Estimates only: a machine-learned model predicted what each named method would give, and no value below is a calculation or measurement. Some random noise has been added.

For the interfacial work of separation (both surfaces relaxed, impurity retained by the one that binds it more strongly) of the NiAl(110)/HfN(001) junction incorporating F at 8.7 atoms per nm² (remark: this method has passed no lab check, and failed one on pairs that react), ML-predicted r²SCAN+rVV10 yields 0.8 J/m2.
At the ML-predicted DFT (r2SCAN) level, the energy of segregation (dopant at the optimal interface site minus dopant in the semiconductor) for In substituting for Si at the interface of SiGe(110) with an overlayer of Cu (remark: an idealized interface) is -0.81 eV.
In ML-predicted DFT (r2SCAN), the relaxed work of separation associated with Au(111) bonded to TiSi(001) with 4.2e14 atoms/cm² of Al in between (remark: not checked against measurements) is 2.1 J/m2.
The ML-predicted hybrid DFT (HSE06) neutral-interstitial binding energy for the complex formed when the C interstitial joins the dopant-decorated vacancy SiV in diamond-cubic Ge (No. 227) is 4.9 eV.
The ML-predicted DFT (r2SCAN) value of the film-substrate work of separation (including relaxation, with the impurity remaining on the surface where it is more stable) for TiAl(101) on YF3(010) with 1.3e15 H atoms per square centimetre where the two meet (remark: not checked against measurements) is 0.2 J/m2.
For an interface holding 5.3 atoms of Mn per square nanometre between Pd(001) and Y2SiO5(-111) (remark: not checked against measurements), the work of separation after relaxation expected from ML-predicted DFT (r2SCAN) is about 1.39 J/m2.
ML-predicted DFT (r2SCAN) puts the interfacial segregation energy (energy at the preferred interface site, taking the semiconductor interior as zero) for Zn occupying one Ge site at the interface of Bi on Ge(100) (remark: an idealized interface) at about -0.1 eV.
The overall binding energy that ML-predicted hybrid DFT (HSE06) assigns to a vacancy with one As and three P on neighbouring lattice sites in silicon (Si) (remark: all defects neutral) is 7.1 eV.
At the ML-predicted r²SCAN+rVV10 level, the relaxed separation energy per unit area for the RuAl(110)/bixbyite-type In2O3(110) stack with an amount of Cr equivalent to 1/2 ML between the layers (remark: this method failed a lab check: a work of adhesion's change between two substrates) is 3.1 J/m2.
Note that the ML-predicted DFT (r2SCAN) interfacial segregation energy for Cu at an interstitial site sitting between the YPb3 film and the Ge(100) surface (remark: an idealized interface) is -1.7 eV.
Based on ML-predicted hybrid DFT (HSE06), the interstitial binding energy (relative to the existing neutral cluster and a distant neutral interstitial, positive if bound) for Zr at an interstitial site trapped by the P3V complex in diamond cubic Si (Fd-3m) is estimated at 3.15 eV.
Applied to the Ta(110)/HfC(001) boundary decorated with P at 1/3 monolayer coverage (remark: this method has passed no lab check, and failed one on pairs that react), ML-predicted r²SCAN+rVV10 gives the work of adhesion (energy per area to part the interface into relaxed surfaces, leaving the impurity where the energy is lower) as about 2.23 J/m2.
ML-predicted DFT (r2SCAN) | the Mg/Ge(100) interface with H at an interstitial site (remark: an idealized interface) | interfacial segregation energy (energy at the preferred interface site, taking the semiconductor interior as zero) | -1.1 eV
This section concerns Zn on the B site next to Ag on the B site in zinc-blende boron nitride, whose binding energy (positive if they attract) (between neutral defects) in ML-predicted hybrid DFT (HSE06) is 0.8 eV.
Turning to the Sn(100)/ε-TaN-type TaN(11-20) stack with 10.5 atoms/nm² of O between the layers (remark: not checked against measurements), the ML-predicted DFT (r2SCAN) relaxed work of separation amounts to 1.13 J/m2.
Note that the ML-predicted r²SCAN+rVV10 relaxed work of separation (cost per unit area of detaching the film, with the impurity on the more favourable face) for the RuAl(110)/YOF(0001) boundary decorated with 5.0e14 O atoms per square centimetre (remark: this method failed a lab check: a work of adhesion's change between two substrates) is 0.63 J/m2.
For the relaxed film-substrate work of separation of Ir(001) on LaAlO3(11-20) with 3.3 atoms/nm² of O between them (remark: this method failed a lab check: a work of adhesion's change between two substrates), ML-predicted r²SCAN+rVV10 yields about 2.2 J/m2.
The ML-predicted DFT (r2SCAN) number for the relaxed separation energy per unit area of an interface holding C at an areal density of 8.5 nm^-2 between Pd(001) and MoO2(100) (remark: not checked against measurements) is 0.6 J/m2.
